Machine-learning estimates for materials that may not exist (not first-principles results)

With ML-r²SCAN+rVV10, we obtain for Ca2 Cl6 Cs1 Na1 [R3] an estimated bandgap energy of 6.07 eV.